Approximate values from a learned model for materials that may not exist.

compound; symmetry; functional; result
W(110) on TiB(210) (FeB structure); -; ML-r2SCAN+rVV10; equilibrium interface separation d_eq 1.78 Å
orthorhombic CuBiPtPbSe₄; Imm2; ML-r2SCAN; CIELAB lightness L* 72.4